Values estimated by a neural network for possibly hypothetical materials.

ML-GGA-PBEsol run on Ni8SbP2 (space group C2/m) finished: bulk modulus = 199 GPa
ML-HSE run on amorphous MgO-SiO2-Al2O3-La2O3 (molar ratio 45.8:42.5:7.3:4.5) (remark: a learned potential made the glass) finished: predicted gap with tail states = 5.44 eV